Surrogate-model predictions

With estimated r2SCAN+rVV10, we obtain for Fd-3m C(111) on P63/mmc BaAgSb(10-12) a work of separation of 0.73 J/m^2.
With estimated r2SCAN+rVV10, we obtain for NiSi(111)/TiB2(10-11) a work of separation of 3.75 J/m^2.
Calculations on P-3m1 Co2AlSi2(0001) on Pnma PdGe(111) with estimated r2SCAN+rVV10 yield a work of separation of 2.39 J/m^2.
Calculations on InGaP2(100) [zincblende (110)]/ThOTe(001) with estimated r2SCAN+rVV10 yield a work of separation of 0.26 J/m^2.